Estimates for ideal, clean interfaces

At the surrogate r²SCAN+rVV10 level, the Mg₂PN₃(100)/cubic GaN(100) interface shows a W_sep of 1.8 J/m^2.
According to surrogate r²SCAN+rVV10, the AuBr(001)/SrSi₆N₈(100) interface has a W_sep of 0.4 J/m^2.
According to surrogate r²SCAN+rVV10, the MgCu₂(111)/PtSe₂(0001) interface has a W_sep of 1.3 J/m^2.
At the surrogate r²SCAN+rVV10 level, Ag(111)/TiAl-terminated antiperovskite-structured Ti₃AlC(111) (remark: this method has passed no lab check, and failed one on pairs that react) shows a W_sep of 2.8 J/m^2.
At the surrogate r²SCAN+rVV10 level, the Ag(110)/SrZrN₂(101̄4) interface (remark: this method failed a lab check: work of separation) shows a W_sep of 1 J/m^2.
At the surrogate r²SCAN+rVV10 level, the cubic CdSe(100)/BaZnO₂(101̄2) interface shows a W_sep of 1.6 J/m^2.
According to surrogate r²SCAN+rVV10, the SrMg₂As₂(0001)/Ge₂Sb₂Te₅(0001) interface has a W_sep of 0.5 J/m^2.
According to surrogate r²SCAN+rVV10, Im-3m Ra(110) on Pnma TiSi(001) has a W_sep of 1.4 J/m^2.
At the surrogate r²SCAN+rVV10 level, Au(001)/Zr-terminated aluminium diboride-structured ZrB₂(0001) (remark: this method has passed no lab check, and failed one on pairs that react) shows a W_sep of 4.3 J/m^2.
At the surrogate r²SCAN+rVV10 level, the VNi₃(101)/PbTe(100) interface (remark: this method failed a lab check: work of separation) shows a W_sep of 2.6 J/m^2.
At the surrogate r²SCAN+rVV10 level, the Ti₂InN(0001)/V(110) interface shows a W_sep of 5.1 J/m^2.
At the surrogate r²SCAN+rVV10 level, the YIr₂(100)/Bi₂Se₃(0001) interface (remark: this method failed a lab check: work of separation) shows a W_sep of 1.7 J/m^2.
According to surrogate r²SCAN+rVV10, the Nb(100)/Pt(110) interface has a W_sep of 5.9 J/m^2.
According to surrogate r²SCAN+rVV10, the LaZn₅(101̄0)/Pd(100) interface has a W_sep of 4.1 J/m^2.
According to surrogate r²SCAN+rVV10, the HgCdTe₂(001) [zincblende (100)]/AuBr(001) interface has a W_sep of 0.2 J/m^2.
According to surrogate r²SCAN+rVV10, the MgPd(100)/FeAl₃Si₂(100) interface has a W_sep of 3.5 J/m^2.
At the surrogate r²SCAN+rVV10 level, the Sc₂Si₂O₇(110)/CeO₂(111) interface shows a W_sep of 1.5 J/m^2.
At the surrogate r²SCAN+rVV10 level, the ThO₂(111)/SrO(100) interface shows a W_sep of 0.4 J/m^2.
At the surrogate r²SCAN+rVV10 level, the SrPd₂(100)/ZrMo₂(100) interface shows a W_sep of 4 J/m^2.
At the surrogate r²SCAN+rVV10 level, the RbIO₃(112̄0)/PbSe(100) interface shows a W_sep of 0.4 J/m^2.
At the surrogate r²SCAN+rVV10 level, the TiSi₂(001) [Cmcm]/Lu(0001) interface shows a W_sep of 3.3 J/m^2.
According to surrogate r²SCAN+rVV10, the KMgF₃(100)/IrP₃(100) interface has a W_sep of 0.3 J/m^2.
At the surrogate r²SCAN+rVV10 level, the BiSe₂(100)/NaInSe₂(101̄4) interface shows a W_sep of 0.5 J/m^2.
According to surrogate r²SCAN+rVV10, Al₃Sc(111)/M′-fergusonite-structured YTaO₄(010) (remark: this method failed a lab check: a work of adhesion's change between two substrates) has a W_sep of 1 J/m^2.
At the surrogate r²SCAN+rVV10 level, I4/mcm Mo5Si3(110) on I41md NbP(001) shows a W_sep of 4.6 J/m^2.
At the surrogate r²SCAN+rVV10 level, the CoSi₂(111)/RbTbSe₂(0001) interface (remark: this method failed a lab check: work of separation) shows a W_sep of 0.4 J/m^2.
According to surrogate r²SCAN+rVV10, the SrSnO₃(001)/LaInO₃(100) interface has a W_sep of 2.8 J/m^2.
At the surrogate r²SCAN+rVV10 level, Im-3m Nb(111) on I4/mmm WSi2(110) shows a W_sep of 4.6 J/m^2.
According to surrogate r²SCAN+rVV10, Pm-3m Sc3InN(110) on R3c BiFeO3(11-20) (remark: this method failed a lab check: work of separation) has a W_sep of 3.4 J/m^2.
At the surrogate r²SCAN+rVV10 level, Fm-3m TiN(100) on Pm-3m ScPt(110) shows a W_sep of 1.7 J/m^2.
According to surrogate r²SCAN+rVV10, the Y₂BiO₂(103)/Ag(111) interface has a W_sep of 1.2 J/m^2.
According to surrogate r²SCAN+rVV10, P63/mmc Pt2B(0001) on Fm-3m LiI(100) (remark: this method failed a lab check: work of separation) has a W_sep of 0.8 J/m^2.